# ML estimates for possibly hypothetical materials (not first-principles results)

## NaTaO3/SrTi0.75Ge0.25O3 on KTaO3(001)
an ML model of a dielectric-dependent hybrid + spin-orbit coupling results
remark: this method failed a lab check
band offset CBM(SrTi0.75Ge0.25O3) − CBM(NaTaO3): -0.19 eV

## Cmcm Y3Ge4(001)/Pnma Cd2GeAs4(100), lattice match 2
ML-r2SCAN+rVV10 with HSE06 band edges results
remark: this method failed a lab check
Schottky barrier Φn: 0.45 eV